# Estimates from a network trained on simulations for real and hypothetical materials

formula; functional; remark; ρ [g/cm3]
amorphous Ti84Al16 oxide; ML-r2SCAN+rVV10; a learned potential made the glass; 3.83
a-Ta0.71Nb0.12In0.11La0.06O2.33; ML-r2SCAN+rVV10; a learned potential made the glass; 7.05
amorphous Si85Al15 oxynitride with 85% N; ML-r2SCAN+rVV10; a learned potential made the glass; 3.00
amorphous Bi58Zr42 oxide; ML-r2SCAN+rVV10; a learned potential made the glass; 7.29
a-Hf0.34In0.24Al0.23Zr0.19O1.765; ML-r2SCAN+rVV10; a learned potential made the glass; 6.85
a-In0.64Sn0.28Ge0.08O1.68; ML-r2SCAN+rVV10; a learned potential made the glass; 6.63
amorphous Ba36Pb35Zn29 oxide; ML-r2SCAN+rVV10; a learned potential made the glass; 6.61
a-La0.35Ta0.33Hf0.32O1.99; ML-r2SCAN+rVV10; a learned potential made the glass; 7.81
a-Si0.11As0.07Te0.51S0.31; ML-r2SCAN+rVV10; a learned potential made the glass; 4.30
amorphous Sb40Ge4Sc56; ML-r2SCAN+rVV10; a learned potential made the glass; 4.79
amorphous S74Sn26 oxide; ML-r2SCAN+rVV10; a learned potential made the glass; 3.59
amorphous W47Y31Ni22 oxide; ML-r2SCAN+rVV10; a learned potential made the glass; 5.97
amorphous Ge58Co26Ti16 oxide; ML-r2SCAN+rVV10; a learned potential made the glass; 4.10
amorphous Bi69La31 oxide; ML-r2SCAN+rVV10; a learned potential made the glass; 7.50
amorphous As16Zn6Se73S5; ML-r2SCAN+rVV10; a learned potential made the glass; 4.25
a-Si0.69B0.14Ca0.13Al0.04O1.78; ML-r2SCAN+rVV10; a learned potential made the glass; 2.34
a-Ge0.25Te0.23S0.52; ML-r2SCAN+rVV10; a learned potential made the glass; 3.51
amorphous zirconium yttrium boron oxynitride (Y/(Zr+Y+B) = 0.32, B/(Zr+Y+B) = 0.24, N/(N+O) = 0.46); ML-r2SCAN+rVV10; a learned potential made the glass; 4.91
a-Al0.32Sb0.34Se0.34; ML-r2SCAN+rVV10; a learned potential made the glass; 4.67
amorphous Ta70Bi19Ti11 oxide; ML-r2SCAN+rVV10; a learned potential made the glass; 7.57
a-Ge0.32Sb0.35Se0.33; ML-r2SCAN+rVV10; a learned potential made the glass; 5.35
a-Hf0.74B0.14Al0.12O1.87; ML-r2SCAN+rVV10; a learned potential made the glass; 8.11
amorphous Al47Si28P25 oxide; ML-r2SCAN+rVV10; a learned potential made the glass; 2.51
amorphous Fe0.89Co0.11 alloy; ML-r²SCAN; a learned potential made the glass; 7.73